{"compound": "Nb–Si–Ti–Hf–O glass (10.4 at.% Nb, 9.8 at.% Si, 6.3 at.% Ti, 5.1 at.% Hf and 68.4 at.% O)", "method": "ML-r2SCAN meta-GGA", "remark": "a learned potential made the glass", "DC dielectric constant": 13.4}
{"compound": "Si–Ca–Zr–Mg–O glass (20 at.% Si, 10.2 at.% Ca, 4.5 at.% Zr, 3 at.% Mg and 62.3 at.% O)", "method": "ML-r2SCAN meta-GGA", "remark": "a learned potential made the glass", "DC dielectric constant": 8.6}
{"compound": "amorphous Si15Se77S8", "method": "ML-r2SCAN meta-GGA", "remark": "a learned potential made the glass", "DC dielectric constant": 6.70}
{"compound": "Na–Si–Al–O glass (16 at.% Na, 15.6 at.% Si, 11.7 at.% Al and 56.7 at.% O)", "method": "ML-r2SCAN meta-GGA", "remark": "a learned potential made the glass", "DC dielectric constant": 6.15}